Throughout this document, values are a machine-learned model's estimates of what the named functional would produce, not calculations or measurements. Some random noise has been added.

The ML-DFT-HSE06 binding energy of the complex (neutral pair from neutral constituents, energy cost of separating the pair) for Br on Ge's site next to Zr on Si's site in zinc-blende SiGe (F-43m, an ordered alloy) is 2.2 eV.
The ML-DFT-HSE06 result for the binding energy (positive if they attract) (between neutral defects) of a defect pair of the lithium interstitial and the aluminum interstitial in zinc-blende SiGe (No. 216, an ordered alloy) is about 0.79 eV.
For the complex binding energy (positive means attraction) for neutral pair from neutral constituents of the (Sc_i–Sb_Al) defect complex in wurtzite AlN (P6_3mc, #186), ML-DFT-HSE06 yields -0.2 eV.
Result for a pair made of Cr at the Cu position and H at the O position in cuprite cuprous oxide, ML-DFT-HSE06 level, binding energy for neutral defects (positive means attraction): about 1.1 eV.
Using ML-DFT-r2SCAN, we find that the dopant segregation energy (best interface site relative to the semiconductor interior, negative if the interface is preferred) for C on a host lattice site at the interface that Si (110) forms with NiAl (remark: an idealized interface) is about -1.13 eV.
Using ML-r²SCAN+rVV10, we find that the relaxed work of separation for Ba (110)/anti-CdI2-type Ta₂C (011̄1) with 10.8 B atoms per square nanometre between film and substrate (remark: this method has passed no lab check, and failed one on pairs that react) is 2.77 J/m^2.
Within ML-DFT-r2SCAN, the segregation energy (negative when the best interface site is more stable than a site inside the semiconductor) for the O_i defect at the plane of contact between Ta and Si (110) (remark: an idealized interface) comes to -0.61 eV.
Going by ML-DFT-HSE06, the pairing energy for neutral pair from neutral constituents (energy released on pairing) for the F-Zn pair (F_i–Zn_i) in cubic zinc telluride should be about 1.9 eV.
[ML-DFT-r2SCAN] The interface segregation energy (lowest-energy interface site minus semiconductor bulk site) for Bi on a host lattice site at the interface of MoNi₄ on Si (111) (remark: an idealized interface) is -1.2 eV.
